formula; symmetry; case; functional; remark; result
InPaO4; I4_1/amd, tetragonal; -; ML-DFT-r2SCAN; -; hole mass 1.47 m_e
SiC; P6_3mc, hexagonal; boron atom occupying a silicon lattice site; an ML model of the study of a defect (r²SCAN, against HSE06's band edges); further charges may be stable; defect's formation energy in mid-gap, under the growth that favours it 1.50 eV
In17Ni12; Pmc2_1, orthorhombic; -; ML-DFT-r2SCAN; -; predicted band gap 0.00 eV
Y3BiS6 (001) surface; P2_1/m, monoclinic; -; ML-DFT-r2SCAN; -; ionization potential 5.73 eV